{"compound": "CrTl₇Cd₂₄P₃₂", "space_group": "Cm, No. 8", "method": "ML-DFT-r2SCAN", "modulus of elasticity in shear [GPa]": 22.0}
{"compound": "Mo₈Sr₅Ba₃O₂₄", "space_group": "P222, No. 16", "method": "ML-r2SCAN+U", "modulus of elasticity in shear [GPa]": 91}
{"compound": "BeY₂Te₄", "space_group": "R3̄m, No. 166", "system": "(0001) slab", "method": "ML-r2SCAN+D4", "E_vac − E_VBM [eV]": 6.04}
{"compound": "Zr₁₂SrBa₂O₂₇", "space_group": "C2/c, No. 15", "system": "Baᵢ diffusion, ion charge: 2, path: the easiest", "method": "ML-HSE06 on a learned potential's paths", "diffusion energy barrier [eV]": 2.36}